Neural-network predictions for possibly hypothetical materials (not simulated directly)

[ML-r²SCAN and r²SCAN+rVV10] orthorhombic CaYAgTe2S (Cmcm, no. 63): ionic contribution to the dielectric constant = 10.5